Compound	Symmetry	Functional	Volume [Å^3/atom]
Zn4ZrGeO8	#12	ML-r2SCAN	11.5
HfGa3	P63/mmc	ML-r2SCAN	16.7
Ir2Se3	#12	ML-r2SCAN	19.2
KLi(NH2)2	Pnma	ML-r2SCAN+rVV10	9.89